# ML estimates (not first-principles results)

Calculations on HgRh4Te3 [Imm2] with ML-DFT-r2SCAN yield a rigidity modulus of 44 GPa. Calculations on tetragonal Al2OsCo [P4/mmm, tetragonal] with ML-DFT-r2SCAN yield a rigidity modulus of 134 GPa.